Surrogate-model predictions

| compound | space group | system | theory | remark | result |
|---|---|---|---|---|---|
| diamond cubic Si | - | vanadium interstitial defect neighboring substitutional Sn | ML-HSE06 | shallow levels aren't counted | (+/0) defect level above the top of the valence band 1.02 eV |
| rutile SnO2 | P42/mnm | Sb-on-Sn substitution in the first coordination shell of Cd at a site normally held by Sn | ML-estimated HSE06 | shallow levels aren't counted | thermodynamic +1/0 level above the valence band 0.46 eV |
| ZnSe | - | Cr atom at an interstitial site [+1], zinc-blende | ML-estimated HSE06 | - | migration barrier 0.51 eV |
| crystalline InGaZnO4, with Ga and Zn ordered in rows | - | P_Ga-V_O pair | ML-estimated HSE06 | shallow levels aren't counted | +2/0 thermodynamic level (from VBM) 2.86 eV |
| monoclinic ZrO2 | P21/c | complex of barium in place of one zirconium atom and substitutional beryllium on the zirconium sublattice | estimated HSE06 | - | binding energy (positive if they attract) (Ba_Zr(0) + Be_Zr(0) → Ba_Zr–Be_Zr(0)) 2.4 eV |
| wurtzite AlN | P63mc | first-neighbour pair formed by Ca on the Al sublattice and substitutional P on the Al site | estimated HSE06 | - | charge-neutral pair binding energy 3.55 eV |
| zinc-blende SiGe | F-43m | Cu at a site normally held by Ge directly beside one As atom in place of a host Si atom, an ordered alloy | ML-HSE06 | shallow levels aren't counted | 0/-1 thermodynamic level (from VBM) 0.4 eV |
| CaF2 | Fm-3m | fluorine vacancy beside indium substituting for calcium | ML-predicted HSE06 | shallow levels aren't counted | transition level below conduction band (0/-1) 0.98 eV |
| β-Si3N4 | - | calcium replacing a silicon atom paired with tin replacing a silicon atom | surrogate HSE06 | shallow levels aren't counted | 0/-1 level, VBM-referenced 1.43 eV |
| C | - | Pd interstitial, q = +2, diamond-cubic | estimated r2SCAN | - | rate-limiting migration barrier 3.61 eV |
| Si2N2O | Cmc21 | one Sr atom in place of a host Si atom as a nearest neighbour of Cl on the N sublattice | ML-estimated HSE06 | - | binding energy (positive if they attract) (Cl_N(+2) + Sr_Si(-2) → Cl_N–Sr_Si(0)) 3.64 eV |
| Hf0.5Zr0.5O2 in hafnia's polar orthorhombic form, with Hf and Zr in alternate (001) planes | - | La on Hf's site next to Ta on Zr's site | ML-estimated HSE06 | - | energy lowering upon pairing, La_Hf(0) + Ta_Zr(+1) → La_Hf–Ta_Zr(+1) 0.12 eV |
| hafnon (HfSiO4) | - | carbon atom occupying a hafnium site beside a boron atom occupying a silicon site | ML-HSE06 | shallow levels aren't counted | charge transition level (+3/+2) below the conduction band minimum 7.2 eV |
| rhombohedral LaAlO3 | - | one Mg atom in place of a host Al atom as a nearest neighbour of Y on the Al sublattice | surrogate HSE06 | - | complex binding energy with E_F at the valence band's top 0.18 eV |
| hexagonal GaN | - | Y on the Ga sublattice and a single Mg atom replacing Ga on neighbouring sites | ML-predicted HSE06 | - | binding energy in the neutral charge state 0.08 eV |
| ZB GaAs | - | nearest-neighbor pair of an extra, interstitial sodium atom and selenium on the arsenic site | ML-predicted HSE06 | - | association energy for Se_As(+1) + Na_i(+1) → Se_As–Na_i(+2) -0.4 eV |